{"compound": "O8 W3 Zn2", "space_group": "P213", "method": "ML-r2SCAN", "enthalpy of formation [eV per atom]": -1.88}
{"compound": "Rh2 Sb2 Sr1", "space_group": "C2/m", "method": "ML-r2SCAN", "ħω_p [eV]": 3.76}
{"compound": "Fm-3m TiN(100) on I41/amd ThCl4(100)", "method": "ML-r²SCAN+rVV10 with HSE06 band edges", "remark": "this method failed a lab check", "n-type Schottky barrier [eV]": 0.45}
{"compound": "Cu3 S4 V1", "space_group": "P-43m", "system": "Mg substitutional on Cu", "method": "ML-HSE06", "remark": "further charges may be stable", "(0/+) CTL above the VBM [eV]": 0.64}
{"compound": "Al1 Ni5", "space_group": "P-62m", "method": "ML-r2SCAN", "rigidity modulus [GPa]": 84}
{"compound": "single-layer WSe2 in contact with V(110)", "method": "ML-r²SCAN+rVV10 with HSE06 band edges", "remark": "this method failed a lab check", "n-type Schottky barrier [eV]": 0.82}
{"compound": "Ba12 Br4 Cl2 Se3 Si3", "space_group": "P2/m", "method": "ML-HSE06", "estimated band gap E_g [eV]": 0.09}
{"compound": "Cu2O(111)/Al(001) interface", "method": "ML-r²SCAN+rVV10 with HSE06 band edges", "n-type Schottky barrier [eV]": 0.84}
{"compound": "AlSb/In0.25Al0.25Ga0.5As heterojunction (substrate: InP(001))", "method": "ML-HSE06+SOC", "remark": "this method failed a lab check", "conduction band step from AlSb to In0.25Al0.25Ga0.5As [eV]": -0.51}
{"compound": "K3 Nb1 O4", "space_group": "Pnma", "method": "ML-HSE06", "estimated band gap E_g [eV]": 5.52}
{"compound": "Ga2 In1 Rh1 Se6", "space_group": "P213", "method": "ML-r²SCAN+rVV10", "enthalpy of formation [eV per atom]": -0.61}
{"compound": "Ti3Pd5 on InAs(100)", "method": "ML-r2SCAN", "areal energy density of the interface [J m⁻²]": 0.33}
{"compound": "As2 Au1 Te4", "space_group": "R-3m", "method": "ML-r²SCAN+U+rVV10", "K_0 [GPa]": 48.7}
{"compound": "Au3In on AlSb(001)", "method": "ML-r2SCAN", "areal energy density of the interface [J m⁻²]": 0.15}
{"compound": "Cu3 Lu1 Ta8", "space_group": "R3m", "method": "ML-r2SCAN", "enthalpy of formation [eV per atom]": 0.07}
{"compound": "Br1 H2 Lu1 O2(100)", "space_group": "P21/m", "system": "from the bulk band edges", "method": "ML-HSE06", "VBM depth below vacuum [eV]": 7.54}